Surrogate-model predictions

Task: estimate the ML-predicted r²SCAN+rVV10 result for Sr(001) on Li2CO3(001) (zabuyelite structure) (remark: this method failed a lab check: a work of adhesion's change between two substrates).
Answer: work of separation 0.58 J/m²

Task: estimate the ML-predicted r²SCAN+rVV10 result for P63/mmc PdTe(10-10) on Pm-3m BaSnO3(100) (remark: this method failed a lab check: work of separation).
Answer: work of separation 0.54 J/m²

Q: What does ML-predicted r²SCAN+rVV10 give for Immm V3B4(112) on Fm-3m Ni(110)?
A: The work of separation is 4.6 J/m².

Task: estimate the ML-predicted r²SCAN+rVV10 result for P213 PdGa(110) on F-43m InP(110) (remark: this method failed a lab check: work of separation).
Answer: work of separation 1.68 J/m²

Task: estimate the ML-predicted r²SCAN+rVV10 result for Pmmn Cu3Al(001) on R-3m AgScO2(0001) (remark: this method failed a lab check: work of separation).
Answer: work of separation 2.13 J/m²

Q: What does ML-predicted r²SCAN+rVV10 give for P-6m2 TaN(10-10) on P212121 BaGeO3(001) (remark: this method failed a lab check: work of separation)?
A: The work of separation is 0.88 J/m².

Q: What does ML-predicted r²SCAN+rVV10 give for hexagonal Ti$_3$Se$_4$(10$\bar{1}$0)/SiO$_2$(100) (I$\bar{4}$2d) (remark: this method failed a lab check: work of separation)?
A: The work of separation is 2.05 J/m².

Task: estimate the ML-predicted r²SCAN+rVV10 result for tetragonal Y$_2$BiO$_2$(103)/tetragonal SrS$_2$(112) (remark: this method failed a lab check: work of separation).
Answer: work of separation 0.96 J/m²

Q: What does ML-predicted r²SCAN+rVV10 give for CsCl-type ErMg(100)/cubic ZrRh$_3$(110)?
A: The work of separation is 4.4 J/m².

Q: What does ML-predicted r²SCAN+rVV10 give for rhombohedral Zr$_3$O(0001)/orthorhombic AuSn$_4$(110)?
A: The work of separation is 2.89 J/m².

Task: estimate the ML-predicted r²SCAN+rVV10 result for RbAlF4(001) with a Cu2ZnGeS4(001) overlayer.
Answer: work of separation 0.22 J/m²

Q: What does ML-predicted r²SCAN+rVV10 give for Fm-3m MgO(100) on R-3m CuFeO2(01-12)?
A: The work of separation is 1.73 J/m².

Task: estimate the ML-predicted r²SCAN+rVV10 result for tetragonal Mo$_2$N(101)/tetragonal Ti$_3$Ge(110).
Answer: work of separation 4.37 J/m²

Q: What does ML-predicted r²SCAN+rVV10 give for orthorhombic CoB(110)/cubic ScAl$_3$(111)?
A: The work of separation is 3.62 J/m².

Q: What does ML-predicted r²SCAN+rVV10 give for face-centered cubic Rh(111)/tetragonal MnAl(001)?
A: The work of separation is 5.04 J/m².

Q: What does ML-predicted r²SCAN+rVV10 give for P63/mmc Ti2GaN(0001) on P63/mmc Co(10-10)?
A: The work of separation is 5.39 J/m².

Q: What does ML-predicted r²SCAN+rVV10 give for a film of Be(0001) on RuB$_2$(210) (remark: this method has passed no lab check, and failed one on pairs that react)?
A: The work of separation is 3.45 J/m².

Q: What does ML-predicted r²SCAN+rVV10 give for tetragonal BaSrTi$_2$O$_6$(110) [perovskite (100)]/cubic ZnSe(100)?
A: The work of separation is 1.14 J/m².

Task: estimate the ML-predicted r²SCAN+rVV10 result for tetragonal CuBSe$_2$(103)/α-CaF$_2$(110).
Answer: work of separation 0.4 J/m²

Q: What does ML-predicted r²SCAN+rVV10 give for C49 ZrSi$_2$(010)/tetragonal YSi$_2$(001)?
A: The work of separation is 3.03 J/m².

Q: What does ML-predicted r²SCAN+rVV10 give for body-centered cubic Mo(110)/NaCl-type TbAs(100)?
A: The work of separation is 2.56 J/m².

Q: What does ML-predicted r²SCAN+rVV10 give for tetragonal WO$_3$(001)/cubic AlP(110)?
A: The work of separation is 0.78 J/m².

Q: What does ML-predicted r²SCAN+rVV10 give for face-centered cubic Pt(100)/orthorhombic NbB(010)?
A: The work of separation is 5.86 J/m².

Task: estimate the ML-predicted r²SCAN+rVV10 result for P6/mmm ScB2(10-11) on P63/mmc MoS2(0001) (remark: this method failed a lab check: work of separation).
Answer: work of separation 0.94 J/m²